Values estimated by a neural network

Calculations on KTaxSb1−xO3 (x = 0.5)/BiLuO3, strained to Ba0.5Pb0.5TiO3 (001) with an ML model of a dielectric-dependent hybrid+SOC (remark: this method failed a lab check) yield a conduction band offset of BiLuO3 with respect to KTa0.5Sb0.5O3 of 0.00 eV.

With an ML model of a dielectric-dependent hybrid+SOC, we obtain for La0.5Y0.5InO3/Sr0.5Pb0.5SnO3 on SrSnO3(001) (remark: this method failed a lab check) a conduction band offset of Sr0.5Pb0.5SnO3 with respect to La0.5Y0.5InO3 of -1.25 eV.